According to ML-r²SCAN+rVV10 with HSE06 band edges, YB₁₂(110) [Fm3̄m] deposited on Ca₄Bi₂O(001) [I4/mmm] (remark: this method failed a lab check) has a barrier height ΦBn of 0.95 eV.

At the ML-r²SCAN+rVV10 with HSE06 band edges level, LuS(100) [Fm3̄m] deposited on Ba₂ZrS₄(001) [I4/mmm] (remark: this method failed a lab check) shows a barrier height ΦBn of -0.83 eV.

At the ML-r²SCAN+rVV10 with HSE06 band edges level, MgCu₂(100) [Fd3̄m] deposited on TiO₂(101) [P4₂/mnm] (remark: this method failed a lab check) shows a barrier height ΦBn of 0.44 eV.

At the ML-r²SCAN+rVV10 with HSE06 band edges level, P6/mmm LaCu2(10-11) on P-4m2 InGaP2(112) [zincblende (110)], fit 2 (remark: this method failed a lab check) shows a barrier height ΦBn of 0.86 eV.

According to ML-r²SCAN+rVV10 with HSE06 band edges, Pm-3m MgPd(111) on P-31m CdAs2O6(10-10) (remark: this method failed a lab check) has a barrier height ΦBn of 0.15 eV.

At the ML-r²SCAN+rVV10 with HSE06 band edges level, AuZn(110) [Pm3̄m] deposited on Cu₂MgSiS₄(010) [Pmn2₁] (remark: this method failed a lab check) shows a barrier height ΦBn of 1.78 eV.

At the ML-r²SCAN+rVV10 with HSE06 band edges level, P63/mmc Tb(0001) on F-43m SiC(110) (remark: this method failed a lab check; 4f levels left out) shows a barrier height ΦBn of 0.76 eV.

At the ML-r²SCAN+rVV10 with HSE06 band edges level, Cr₃C₂(001) [Pnma] deposited on YCrO₃(100) [Pnma] (remark: this method failed a lab check) shows a barrier height ΦBn of 1.61 eV.

At the ML-r²SCAN+rVV10 with HSE06 band edges level, Re(0001) [P6₃/mmc] deposited on InAs(110) [F4̄3m] (remark: this method failed a lab check) shows a barrier height ΦBn of -0.60 eV.

At the ML-r²SCAN+rVV10 with HSE06 band edges level, I4/mmm TiAl3(001) on P-421m BaTe3(001) (remark: this method failed a lab check) shows a barrier height ΦBn of 0.39 eV.

At the ML-r²SCAN+rVV10 with HSE06 band edges level, Ti₂AlC(0001) [P6₃/mmc] deposited on C(111) [Fd3̄m], lattice match 4 (remark: this method failed a lab check) shows a barrier height ΦBn of 4.33 eV.

At the ML-r²SCAN+rVV10 with HSE06 band edges level, Tm(101̄0) [P6₃/mmc] deposited on GaAs(100) [F4̄3m] (remark: this method failed a lab check; 4f levels left out) shows a barrier height ΦBn of 0.73 eV.

At the ML-r²SCAN+rVV10 with HSE06 band edges level, AuZn(110) [Pm3̄m] deposited on LaOBr(001) [P4/nmm] (remark: this method failed a lab check) shows a barrier height ΦBn of 1.78 eV.

According to ML-r²SCAN+rVV10 with HSE06 band edges, MoSi₂(110) [I4/mmm] deposited on NaI(100) [Fm3̄m] (remark: this method failed a lab check) has a barrier height ΦBn of 1.72 eV.

At the ML-r²SCAN+rVV10 with HSE06 band edges level, Ti₃Al(101̄0) [P6₃/mmc] deposited on RbSmSe₂(0001) [R3̄m] (remark: this method failed a lab check; 4f levels left out) shows a barrier height ΦBn of 2.48 eV.

At the ML-r²SCAN+rVV10 with HSE06 band edges level, K(110) [Im3̄m] deposited on NaF(100) [Fm3̄m] (remark: this method failed a lab check) shows a barrier height ΦBn of 1.68 eV.

According to ML-r²SCAN+rVV10 with HSE06 band edges, C2/m CuAl(10-1) on Pbam Pb3O4(110) (remark: this method failed a lab check) has a barrier height ΦBn of 0.15 eV.

At the ML-r²SCAN+rVV10 with HSE06 band edges level, Fm-3m ScSb(100) on F-43m GaP(110) (remark: this method failed a lab check) shows a barrier height ΦBn of 1.15 eV.

According to ML-r²SCAN+rVV10 with HSE06 band edges, P63/mmc Co(0001) on Fddd Ag2SO4(011), fit 2 (remark: this method failed a lab check) has a barrier height ΦBn of 1.06 eV.

According to ML-r²SCAN+rVV10 with HSE06 band edges, V₂AlC(0001) [P6₃/mmc] deposited on SrCO₃(100) [Pnma] (remark: this method failed a lab check) has a barrier height ΦBn of 1.92 eV.

At the ML-r²SCAN+rVV10 with HSE06 band edges level, I4/m Ti5Te4(110) on Pnma SrCO3(001), fit 2 (remark: this method failed a lab check) shows a barrier height ΦBn of 2.29 eV.

At the ML-r²SCAN+rVV10 with HSE06 band edges level, Er(101̄1) [P6₃/mmc] deposited on AgInSe₂(103) [I4̄2d] (remark: this method failed a lab check; 4f levels left out) shows a barrier height ΦBn of -0.21 eV.

At the ML-r²SCAN+rVV10 with HSE06 band edges level, TiW(100) [Fd3̄m] [bcc (100)] deposited on ZnSe(110) [F4̄3m] (remark: this method failed a lab check) shows a barrier height ΦBn of 0.58 eV.

According to ML-r²SCAN+rVV10 with HSE06 band edges, MoP(101̄0) [P6̄m2] deposited on ZnSb(010) [Pbca] (remark: this method failed a lab check) has a barrier height ΦBn of 0.50 eV.